Surrogate-model predictions

Mn5Ge3 (10-10) deposited on ZrTe3 (001)
functional: ML-estimated r2SCAN+rVV10
separation work: 0.91 J m⁻²

CaTi2O4 (001) deposited on InP (110)
functional: ML-estimated r2SCAN+rVV10
remark: this method failed a lab check: work of separation
separation work: 1.11 J m⁻²

Na (100) deposited on Ca4Bi2O (001)
functional: ML-estimated r2SCAN+rVV10
remark: this method failed a lab check: work of separation
separation work: 0.37 J m⁻²

TmTl (110) deposited on Ba3SnO (100)
functional: ML-estimated r2SCAN+rVV10
separation work: 1.38 J m⁻²

CuAu(101) on LaPO4(010) (monazite structure)
functional: ML-estimated r2SCAN+rVV10
remark: this method failed a lab check: a work of adhesion's change between two substrates
ideal work of separation (W_sep): 0.53 J m⁻²

TbHg (111) deposited on Mo (111)
functional: ML-estimated r2SCAN+rVV10
separation work: 3.36 J m⁻²

Fm-3m Co2MnGe(100) on F-43m GaAs(100)
functional: ML-estimated r2SCAN+rVV10
remark: this method failed a lab check: work of separation
separation work: 3.08 J m⁻²

Pm-3m TiRe(110) on I4/mmm TiAl3(112)
functional: ML-estimated r2SCAN+rVV10
separation work: 4.76 J m⁻²

Im-3m W(100) on I4/mcm Zr2Ni(101)
functional: ML-estimated r2SCAN+rVV10
separation work: 5.17 J m⁻²

LaRh (001) deposited on W2B (001)
functional: ML-estimated r2SCAN+rVV10
separation work: 3.32 J m⁻²

HoAuSn (110) deposited on RuSi (110)
functional: ML-estimated r2SCAN+rVV10
separation work: 3.11 J m⁻²

CdO (100) deposited on Si2CN4 (100)
functional: ML-estimated r2SCAN+rVV10
separation work: 1.93 J m⁻²